These calculated values have been blurred a little, so none is exact

Calculations on a nearest-neighbor pair of substitutional Zr on the Hf sublattice and a F_O substitution in monoclinic HfO2 with approximate HSE06 yield a +1/0 thermodynamic level (from VBM) of 5.45 eV.